formula; space group; functional; electronic dipole polarizability [Å³ per formula unit]
Ca4MgSiMoAs3O16; P-1, no. 2; ML-r2SCAN+U and HSE06; 32
ScAsO3; R3m, no. 160; ML-HSE; 8
Cd2SnB8S4; P21, no. 4; ML-HSE; 37
Zr(MoO4)2; Pnma, no. 62; ML-r²SCAN; 20
CuInSiTe4; I-4; ML-r2SCAN and r2SCAN+rVV10; 38
LaYH6O6; Pm, no. 6; ML-HSE; 12
silver zinc manganese fluoride Ag2ZnMnF6; P21/c, no. 14; ML-HSE; 11
Cs5Nb4W3Br3O20; P2/m, no. 10; ML-r²SCAN; 69
SrCaBa2F8; I-4; ML-HSE; 14
CaFeGeO4; Pmma; ML-HSE; 9
YZn2MoO6; P-1; ML-r²SCAN; 16
Mg3TeO6; P21/c, no. 14; ML-HSE; 11
SrMgTi2Pt2O9; P1, no. 1; ML-r²SCAN; 29
Ba4CuMoPtO10; Imma, no. 74; ML-r2SCAN and HSE06; 35
Sr2RuGeO6; I4/m; ML-HSE; 17
copper gallium aluminum telluride CuGaAlTe3; Cm, no. 8; ML-HSE; 30